Estimated by a model fitted to DFT

* diamond cubic elemental silicon, $\mathrm{Cu_{i}}$-$\mathrm{O_{i}}$ associate: ML-predicted HSE (remark: shallow levels aren't counted) transition level above valence band (+1/0) 1.07 eV
* 2H-aluminium nitride, $\mathrm{B_{Al}}$-$\mathrm{Sn_{Al}}$ associate: surrogate HSE (remark: shallow levels aren't counted) transition level above valence band (+2/+1) 0 eV
* zinc blende ZnTe [F$\bar{4}$3m, #216], diffusion of interstitial Fe, neutral charge state: estimated r²SCAN migration barrier 0.41 eV
* α-aluminum(III) oxide, $\mathrm{Cr_{i}}$-$\mathrm{Fe_{i}}$ associate: ML-HSE (remark: shallow levels aren't counted) transition level below conduction band (-1/-2) 0.04 eV
* HfO2 [P21/c], N migration by the interstitial mechanism, monoclinic, charge +1: estimated r²SCAN migration barrier 2.3 eV
* zinc blende indium monophosphide [F$\bar{4}$3m, #216], $\mathrm{v_{In}}$-mediated $\mathrm{C_{In}}$ diffusion, 2- charge state: estimated HSE migration barrier 3.2 eV
* 2H-MoS2 [P63/mmc], Sn on Mo's site next to interstitial O: ML-estimated HSE (remark: shallow levels aren't counted) transition level above valence band (0/-1) 0.27 eV
* bixbyite diindium trioxide, $\mathrm{Ba_{In}}$-$\mathrm{Y_{In}}$ associate: surrogate HSE binding energy (positive if they attract) (Fermi level at mid-gap) 0.02 eV